All values below are estimates from a machine-learned model of what the named method would give, not calculations or measurements. Some random noise has been added.

Surrogate HSE06 | Ca occupying one Ge site and Cr on the Ge sublattice side by side in SiGe, ordered as zinc blende (the real alloy is random) (remark: all defects neutral) | defect-defect binding energy | 0.77 eV
Property: relaxed work of separation (cost per unit area of detaching the film, with the impurity on the more favourable face); system: niobium monoxide-type NbO(110) coated with Sn(100), with 10.0 C atoms per square nanometre at the boundary (remark: this method has passed no lab check, and failed one on pairs that react); surrogate r2SCAN+rVV10 value: 1.13 J/m2.
For interstitial Cu at the buried interface of Ga-covered Si(111) (remark: an idealized interface), the interface segregation energy (lowest-energy interface site minus semiconductor bulk site) at the surrogate r2SCAN level of theory is about -1.2 eV.
The surrogate HSE06 defect-pair binding energy (all species neutral, positive for attraction) for Sc on the Ge sublattice paired with one Cd atom in place of a host Si atom at nearest-neighbour distance in SiGe is 1.2 eV.
For reference, the surrogate r2SCAN film-substrate work of separation (including relaxation, with the impurity remaining on the surface where it is more stable) for the Ag(111)/NiGe(111) (MnP structure) junction incorporating a sheet density of 1.3e15 S atoms per cm² (remark: not checked against measurements) is 0.5 J/m2.
The predicted interface segregation energy (lowest-energy interface site minus semiconductor bulk site) for As on the Si sublattice sitting between the EuSi2 film and the SiGe(001) surface (remark: an idealized interface), using surrogate r2SCAN, is -0.9 eV.
The surrogate r2SCAN prediction for the interfacial work of separation (both surfaces relaxed, impurity retained by the one that binds it more strongly) of the La(111)/Hf-ended HfB2(0001) (aluminium diboride structure) interface with a sheet density of 1.2e15 O atoms per cm² (remark: not checked against measurements) is about 1.4 J/m².
Our surrogate HSE06 estimate of the complex binding energy (sum of the two neutral formation energies minus that of the neutral pair) for the 1NN complex of an extra B atom between lattice sites with a single Te atom replacing As in InGaAs2 (P-4m2) is 0.3 eV.
Our surrogate r2SCAN+rVV10 estimate of the relaxed work of separation (cost per unit area of detaching the film, with the impurity on the more favourable face) for the Cu(111)/Ta-ended Ta2N(0001) (ε-Fe2N structure) interface after the addition of O at a dose of 1.1e15 cm^-2 (remark: this method has passed no lab check, and failed one on pairs that react) is 0.65 J/m².
Checked the surrogate r2SCAN relaxed work of adhesion for W(110)/PtSi(111) (MnP structure) with H at a dose of 9.0e14 cm^-2 between film and substrate (remark: not checked against measurements) and got 1.9 J/m².
